Learned estimates of DFT results for real and hypothetical materials (not simulated directly)

With ML-r2SCAN with HSE06's shift, we obtain for amorphous Nb46W30Ge24 oxide (remark: a learned potential made the glass; this method failed a lab check) a predicted optical band gap E<sub>g</sub> from the Tauc plot of 4.2 eV.